Estimates for ideal, clean interfaces

compound & theory & remark & work of separation [J/m2] \\
\hline
P-6m2 WC(10-11)/Fm-3m Na₂O(110) stack & ML-estimated r²SCAN+rVV10 & this method failed a lab check: work of separation & 1.85 \\
Fm-3m Pb(100)/P4/mmm TiAl(001) stack & ML-estimated r²SCAN+rVV10 & - & 2.44 \\
Cmcm HfSi₂(021)/Pm-3m TbHg(100) stack & ML-estimated r²SCAN+rVV10 & - & 2.95 \\
Pm-3m HfIr₃(110)/I4/mcm TiSb₂(112) stack & ML-estimated r²SCAN+rVV10 & - & 4.06 \\
Hf(0001) on Li₂CO₃(001) & ML-estimated r²SCAN+rVV10 & this method failed a lab check: a work of adhesion's change between two substrates & 0.48 \\